Estimated by a model fitted to DFT

1. tetragonal O₂Zr, vanadium interstitial migration, triply positive: ML-predicted r²SCAN migration barrier 2.22 eV